Estimated by a model fitted to DFT

Within ML-r2SCAN+rVV10, R-3m Bi2Te2Se(0001) on P63/mmc SrCuAs(11-20) is found to have an ideal work of separation of 0.61 J m⁻².
Within ML-r2SCAN+rVV10, P6/mmm ThNi2(0001) on P42/mnm RuIn3(101) (remark: this method failed a lab check: work of separation) is found to have an ideal work of separation of 3.12 J m⁻².
a RbYS$_2$ (11$\bar{2}$0)/titanium dioxide (100) [P4$_2$/mnm] junction was studied in ML-r2SCAN+rVV10, where its ideal work of separation equals 0.48 J m⁻².
Within ML-r2SCAN+rVV10, a Pt$_2$Ge$_3$ (100)/tin (100) junction is found to have an ideal work of separation of 1.98 J m⁻².
Within ML-r2SCAN+rVV10, Ce(111) on Pd2Si(10−11) (Fe2P structure) (remark: this method has passed no lab check, and failed one on pairs that react) is found to have an ideal work of separation of 3.05 J m⁻².
Within ML-r2SCAN+rVV10, a Pd$_3$Te$_2$ (010)/TiIr$_3$ (100) junction is found to have an ideal work of separation of 3.54 J m⁻².
Within ML-r2SCAN+rVV10, a molybdenum monocarbide (11$\bar{2}$0)/K$_2$MgH$_4$ (001) junction (remark: this method failed a lab check: work of separation) is found to have an ideal work of separation of 0.74 J m⁻².
Within ML-r2SCAN+rVV10, a lithium (100)/gadolinium titanate (100) junction (remark: this method failed a lab check: work of separation) is found to have an ideal work of separation of 1.93 J m⁻².
Within ML-r2SCAN+rVV10, Cmcm YGe(010) on Fm-3m LaSe(100) is found to have an ideal work of separation of 1.15 J m⁻².
Within ML-r2SCAN+rVV10, copper (001) in contact with Sr-terminated strontium hafnate (010) (remark: this method failed a lab check: a work of adhesion's change between two substrates) is found to have an ideal work of separation of 1.08 J m⁻².
Within ML-r2SCAN+rVV10, Fm-3m TbTe(100) on Pnma Cr3C2(101) is found to have an ideal work of separation of 2.19 J m⁻².
Within ML-r2SCAN+rVV10, Pm-3m CoAl(100) on I41/amd WB(112) is found to have an ideal work of separation of 5.62 J m⁻².